Estimated by a model fitted to DFT

We ran ML-predicted HSE06 on a missing Cu atom beside Ga at a Cu site in Cu2O [Pn-3m] and found that its binding energy (positive if they attract) (Ga_Cu(+1) + v_Cu(-1) → Ga_Cu–v_Cu(0)) is 0.89 eV.
When potassium at a carbon site next to a silicon atom occupying a carbon site in 4H-SiC [P63mc] is calculated with estimated HSE06 (remark: shallow levels aren't counted), the transition level above valence band (+4/+3) is 0.08 eV.
When Ti on Al's site next to interstitial H in wurtzite AlN is calculated with ML-estimated HSE06, the stabilization energy of the pair in Ti_Al(+1) + H_i(-1) → Ti_Al–H_i(0) is 1.43 eV.
When F at an interstitial site directly beside one Na atom in an interstitial position in α-quartz SiO2 is calculated with ML-HSE06, the energy gain upon F_i(-1) + Na_i(-1) → F_i–Na_i(-2) is -0.08 eV.
When a Li_i interstitial next to interstitial N in monoclinic HfO2 [P21/c] is calculated with surrogate HSE06, the complex binding energy with E_F at the host's own trapped hole's level is -0.15 eV.
When an extra C atom between lattice sites paired with Sn occupying one Si site at nearest-neighbour distance in beta-Si3N4 [P63/m] is calculated with ML-predicted HSE06, the binding energy (positive if they attract) (Sn_Si(0) + C_i(-1) → Sn_Si–C_i(-1)) is 0.63 eV.
We ran surrogate HSE06 on an extra, interstitial Li atom beside Al substituting for Ge in quartz-type GeO2 and found that its association energy for Al_Ge(0) + Li_i(+1) → Al_Ge–Li_i(+1) is 0.26 eV.
We ran ML-estimated HSE06 on Nb on the Ga site next to substitutional Y on the Ga sublattice in zinc-blende GaSb and found that its binding energy with pair and constituents neutral is 0.05 eV.